All results below come from a machine-learned surrogate that estimates what the named method would give; none is a calculation or measurement. Some random noise has been added.

Estimated segregation energy (final minus initial energy as the dopant leaves the semiconductor interior for the best interface site) for the Ta2Si/Si(001) heterointerface hosting interstitial N (remark: an idealized interface) (ML-estimated r2SCAN): -1.6 eV.
The table lists the ML-estimated r2SCAN+rVV10 relaxed work of separation for the Ru(0001)-on-PbO(001) (litharge structure) interface carrying 3.2 N atoms per square nanometre (remark: this method failed a lab check: a work of adhesion's change between two substrates) as 0.7 J/m².
What does ML-estimated r2SCAN give for the segregation energy (final minus initial energy as the dopant leaves the semiconductor interior for the best interface site) of the S_Ge substitutional defect at the boundary between Ge(001) and a film of amorphous Ho0.7Si0.3O1.41N0.16 (remark: an idealized interface; a learned potential made the glass)? about -1.92 eV.
Based on ML-estimated r2SCAN, the segregation energy (dopant energy at the best interface site minus that inside the semiconductor) for substitutional N on the Ge site at the junction of Zr3Si2 and Ge(111) (remark: an idealized interface) is estimated at -4.4 eV.
Applied to a pair of adjacent defects in SiGe, ordered as zinc blende (the real alloy is random) comprising the Re-on-Si substitution and substitutional Cd on the Si site, ML-estimated HSE06 gives the defect binding energy (pair and separate parts all uncharged, positive means bound) as about 0.5 eV.
What does ML-estimated r2SCAN give for the minimum segregation energy (interface minus semiconductor interior, at the most favourable site) of a single Ni interstitial at the junction of ZrSi2 and Ge(110) (remark: an idealized interface)? about -2.6 eV.
For the binding energy (drop in energy from two distant neutral defects to one neutral pair) for the nearest-neighbour configuration of the N_Si substitutional defect and Sn at a site normally held by Ge in SiGe, ordered as zinc blende (the real alloy is random), the ML-estimated HSE06 value is about 1.1 eV.
Within ML-estimated r2SCAN, the segregation energy per atom (most stable interface position minus a position inside the semiconductor) for the vanadium interstitial in the interfacial region of Rh2Ge (Co2Si type)/Si(001) (remark: an idealized interface) comes to about -2.6 eV.
Turning to interstitial Ag added to a monovacancy with two Bi substituted in its first shell in Ge, the ML-estimated HSE06 interstitial binding energy (relative to the existing neutral cluster and a distant neutral interstitial, positive if bound) amounts to about 2.4 eV.
For Mg(0001) bonded to Ti-ended 211 MAX-type Ti2AlN(0001) with N at 9.1 atoms per nm² in between (remark: this method has passed no lab check, and failed one on pairs that react), ML-estimated r2SCAN+rVV10 gives the work of separation (relaxed separated slabs minus the joined interface, per unit area, with the impurity on its preferred side) as 2.9 J/m2.
